Learned estimates of DFT results:

Compound; Space group; Case; Functional; Result
NaLa2Cu5Bi4As2; R-3m, #166; -; ML-DFT-r2SCAN; intrinsic resistivity at 300 K 43.6 uOhm cm
Sr2RhAg3Sn4; R-3m, #166; -; ML-DFT-r2SCAN; compression modulus 63 GPa
Cr3SiN; P-421m, #113; neutral Cr-site vacancy, chromium chemical potential at its upper limit; ML-DFT-r2SCAN; formation energy 0.94 eV
Ti2MoV (010) surface; Imm2, #44; -; ML-DFT-r2SCAN; work function φ 4.50 eV
Fe5PtZn2; Cmmm; -; ML-DFT-r2SCAN; ω_p 5.21 eV
Li2UMo2O10; P-1, #2; -; ML-DFT-r2SCAN; formation energy per atom -2.53 eV per atom
HgHCl; P-1, #2; -; ML-r2SCAN+rVV10; CBM effective mass 0.42 m_0
Sc4Zn3Cu9Pt16; Cm; -; ML-DFT-r2SCAN; compression modulus 192 GPa